N-terminated MoN(11−20)–Bi(0001) interface by ML-r2SCAN+rVV10 (remark: this method failed a lab check) -> work of separation W_sep 0.4 J m⁻²
SrHfO3(001)–Cu(111) interface by ML-r2SCAN+rVV10 (remark: this method failed a lab check) -> work of separation W_sep 1.2 J m⁻²
Nb(110) on BaWO4(001) (scheelite structure) by ML-r2SCAN+rVV10 (remark: this method failed a lab check) -> work of separation W_sep 1.4 J m⁻²
Cu3Au(111) on Ti2N(101) (anti-rutile structure) by ML-r2SCAN+rVV10 (remark: this method failed a lab check) -> work of separation W_sep 2.8 J m⁻²
NaCl(110)–CuZn(110) interface by ML-r2SCAN+rVV10 (remark: this method failed a lab check) -> work of separation W_sep 0.4 J m⁻²
LiTaO3(11−20)–Pb(001) interface by ML-r2SCAN+rVV10 (remark: this method failed a lab check) -> work of separation W_sep 0.4 J m⁻²
MgF2(101)–Be(0001) interface by ML-r2SCAN+rVV10 (remark: this method failed a lab check) -> work of separation W_sep 0.4 J m⁻²
Fe(110) on PdSi(011) (MnP structure) by ML-r2SCAN+rVV10 (remark: this method failed a lab check) -> work of separation W_sep 3.5 J m⁻²